Surrogate-model predictions

## tetragonal K2PdCl4(100) with a cubic GaAs(111)B overlayer
surrogate r2SCAN+rVV10 results
ideal work of separation: 0.23 J m-2

## cubic ZnS(111)A with a fcc Cu(110) overlayer
surrogate r2SCAN+rVV10 results
remark: this method failed a lab check: work of separation
ideal work of separation: 1.39 J m-2